Approximate values from a learned model for materials that may not exist (not first-principles results).

We ran ML-HSE06+SOC on Ge/In0.125Al0.6875Ga0.1875P on Si0.75Ge0.25(110) (remark: this method failed a lab check) and found that its valence band discontinuity ΔEv (positive if higher in Ge) is 1.62 eV.
We ran ML-r²SCAN on Pb2Ru2Cu3CsO16 in P3m1 and found that its rigidity modulus is 29.8 GPa.
When Ge12H12Sb2O2S2 in P-1 is calculated with ML-HSE, the estimated bandgap energy is 1.56 eV.
We ran ML-r²SCAN on the (20-1) facet of Sn3Hg2Ac2 in C2/m and found that its work function is 3.55 eV.